Approximate values from a learned model for possibly hypothetical materials (not simulated directly)

Within ML-RPBE, the (110) face of Sc3MgIn4 intermetallic (space group P4/mmm) is found to have a N adsorption energy (RPBE) of -1.4 eV.
Within ML-r2SCAN+rVV10, Ba2RhAg (space group Pmm2) is found to have an estimated VBM–CBM gap of 0.0 eV.
Within ML-r2SCAN, phosphorus in ruthenium at 500 K is found to have an intergranular segregation free energy of -1.4 eV.
Within ML-r2SCAN+rVV10, rubidium palladium protactinium sulfide (RbPdPaS3) (space group Cmcm) is found to have an effective mass of a hole (m*_h) of 1.7 m₀.
Within ML-r2SCAN with HSE06 band edges, interstitial Rb in K2Rb3Be2TlO5 (space group C2/c) (in the growth that favours it most) (remark: further charges may be stable) is found to have a midgap formation energy of 1.4 eV.
A Se vacancy in strontium copper selenide (SrCu2Se2) (space group Pnc2) was studied in ML-r2SCAN with HSE06 band edges (remark: further charges may be stable), where its charge-state transition level (0/−1) referenced to the VBM equals 1.6 eV.
Sr9Ca3Co3Sn6Ir (space group Cmcm) was studied in ML-r2SCAN, where its average linear thermal expansivity at room temperature equals 16 10⁻⁶/K.
Within ML-r2SCAN, the (100) face of ordered ScGa0.5Al0.5 (space group Fm-3m) is found to have a work function Φ of 3.8 eV.
Nb4SiTe4 (space group Pbam) was studied in ML-PBEsol, where its E_form equals -0.6 eV per atom.
The (310) face of titanium indium phosphide (Ti4InP4) (space group I4/m) was studied in ML-r2SCAN, where its work function Φ equals 4.3 eV.
Within ML-HSE06 + spin-orbit coupling, the interface of Ga0.1875Al0.8125P with MgO, pseudomorphic on Si0.25Ge0.75(001) (remark: this method failed a lab check) is found to have an electron barrier from Al0.8125Ga0.1875P into MgO of 0.9 eV.
Within an ML model of a dielectric-dependent hybrid + spin-orbit coupling, the interface of KNb0.75Ta0.25O3 with SrSnO3, pseudomorphic on BiScO3(001) (remark: this method failed a lab check) is found to have an electron barrier from KTa0.25Nb0.75O3 into SrSnO3 of 0.7 eV.